{"formula": "65TiO₂-25Al₂O₃-10TeO₂ glass (mol%)", "xc": "ML-r2SCAN+rVV10", "remark": "a learned potential made the glass", "ΔE_form [eV atom⁻¹]": -3.1}
{"formula": "amorphous Ag85Y15 oxide", "xc": "ML-r2SCAN+rVV10", "remark": "a learned potential made the glass", "ΔE_form [eV atom⁻¹]": -1.1}
{"formula": "amorphous Al38Hf32Zr30 oxide", "xc": "ML-r2SCAN+rVV10", "remark": "a learned potential made the glass", "ΔE_form [eV atom⁻¹]": -3.5}
{"formula": "Si₃₀Sb₁₇Sn₅₃ glass", "xc": "ML-r2SCAN+rVV10", "remark": "a learned potential made the glass", "ΔE_form [eV atom⁻¹]": 0.2}
{"formula": "Si₀.₈₉B₀.₁₁O₁.₁₈₄N₀.₅₀₇ glass", "xc": "ML-r2SCAN+rVV10", "remark": "a learned potential made the glass", "ΔE_form [eV atom⁻¹]": -2.3}
{"formula": "amorphous Ge18Sb25Sn21Se36", "xc": "ML-r2SCAN+rVV10", "remark": "a learned potential made the glass", "ΔE_form [eV atom⁻¹]": -0.1}
{"formula": "63MgO-24P₂O₅-13Ta₂O₅ glass (mol%)", "xc": "ML-r2SCAN+rVV10", "remark": "a learned potential made the glass", "ΔE_form [eV atom⁻¹]": -2.9}
{"formula": "amorphous Zr96H4 at 2.406 g/cm³", "xc": "ML-r2SCAN+rVV10", "remark": "a learned potential made the glass", "ΔE_form [eV atom⁻¹]": 0.2}
{"formula": "Si₉C₉₁ glass (3.218 g/cc)", "xc": "ML-r2SCAN+rVV10", "remark": "a learned potential made the glass", "ΔE_form [eV atom⁻¹]": 0.6}
{"formula": "amorphous Nb29H46Si25 at 2.379 g/cm³", "xc": "ML-r2SCAN+rVV10", "remark": "a learned potential made the glass", "ΔE_form [eV atom⁻¹]": 0.0}
{"formula": "67.5ZrO₂-25Ta₂O₅-7.5SiO₂ glass (mol%)", "xc": "ML-r2SCAN+rVV10", "remark": "a learned potential made the glass", "ΔE_form [eV atom⁻¹]": -3.3}
{"formula": "37.3PbO-29.4ZrO₂-13Ga₂O₃-20.3TeO₂ glass (mol%)", "xc": "ML-r2SCAN+rVV10", "remark": "a learned potential made the glass", "ΔE_form [eV atom⁻¹]": -2.1}
{"formula": "S₂₆Te₇₄ glass", "xc": "ML-r2SCAN+rVV10", "remark": "a learned potential made the glass", "ΔE_form [eV atom⁻¹]": 0.1}
{"formula": "Al₁₆Te₆₉Se₁₅ glass", "xc": "ML-r2SCAN+rVV10", "remark": "a learned potential made the glass", "ΔE_form [eV atom⁻¹]": -0.2}
{"formula": "amorphous Ti58Pb35Nb7 oxide", "xc": "ML-r2SCAN+rVV10", "remark": "a learned potential made the glass", "ΔE_form [eV atom⁻¹]": -2.8}
{"formula": "57SiO₂-31.3ZnO-11.7Ga₂O₃ glass (mol%)", "xc": "ML-r2SCAN+rVV10", "remark": "a learned potential made the glass", "ΔE_form [eV atom⁻¹]": -2.4}
{"formula": "65SiO₂-19BaO-9GeO₂-7HfO₂ glass (mol%)", "xc": "ML-r2SCAN+rVV10", "remark": "a learned potential made the glass", "ΔE_form [eV atom⁻¹]": -3.0}
{"formula": "Co₆₃Cu₂₂P₁₅ glass", "xc": "ML-r2SCAN", "remark": "a learned potential made the glass", "ΔE_form [eV atom⁻¹]": 0.0}
{"formula": "amorphous N53Fe26Sr21 oxide", "xc": "ML-r2SCAN+rVV10", "remark": "a learned potential made the glass", "ΔE_form [eV atom⁻¹]": -1.8}
{"formula": "41ZnO-34SiO₂-25GeO₂ glass (mol%)", "xc": "ML-r2SCAN+rVV10", "remark": "a learned potential made the glass", "ΔE_form [eV atom⁻¹]": -2.2}
{"formula": "Zr₈₂Si₁₂W₆ glass (2.851 g/cc)", "xc": "ML-r2SCAN+rVV10", "remark": "a learned potential made the glass", "ΔE_form [eV atom⁻¹]": 0.1}
{"formula": "amorphous Sb31Ge14Se55", "xc": "ML-r2SCAN+rVV10", "remark": "a learned potential made the glass", "ΔE_form [eV atom⁻¹]": -0.1}
{"formula": "Ag₃₅Te₆₅ glass", "xc": "ML-r2SCAN+rVV10", "remark": "a learned potential made the glass", "ΔE_form [eV atom⁻¹]": 0.0}
{"formula": "amorphous Ga92Zr8 at 2.199 g/cm³", "xc": "ML-r2SCAN+rVV10", "remark": "a learned potential made the glass", "ΔE_form [eV atom⁻¹]": 0.0}